Within ML-HSE06, Cd2SO4 (Fddd) is found to have an ion-clamped dielectric constant of 3.37.
Within ML-r2SCAN and r2SCAN+rVV10, orthorhombic Ca1 Te3 (No. 18) is found to have an ion-clamped dielectric constant of 17.0.
orthorhombic B2 H8 Li1 Rb1 (No. 36) was studied in ML-HSE06, where its ion-clamped dielectric constant equals 2.29.
Within ML-r2SCAN, rhombohedral Li2 Nb1 O6 Sb1 (No. 146) is found to have an ion-clamped dielectric constant of 4.43.
Within ML-r2SCAN, triclinic Ga7 N10 Sc1 Zn1 Zr1 (No. 2) is found to have a clamped-ion permittivity ε∞ computed with the r2SCAN functional of 6.05.
Within ML-r2SCAN, Ca3TeS8O26 (Cmm2) is found to have an ion-clamped dielectric constant of 2.59.
tetragonal potassium hydrosulfide (No. 87) was studied in ML-r2SCAN, where its clamped-ion permittivity ε∞ computed with the r2SCAN functional equals 2.94.
cubic bismuth silicon oxide (No. 220) was studied in ML-r2SCAN, where its clamped-ion permittivity ε∞ computed with the r2SCAN functional equals 5.49.